Estimates from a network trained on simulations for materials that may not exist:

A neutral N-site vacancy in Ca3SbN (P63/mmc) (μ_N at the N-rich limit) was studied in ML-r2SCAN+rVV10, where its formation energy equals 3.94 eV.
A neutral S vacancy in NaLiCd4InGaS8 (P21/c) (S-rich) was studied in ML-r²SCAN, where its formation energy equals 2.39 eV.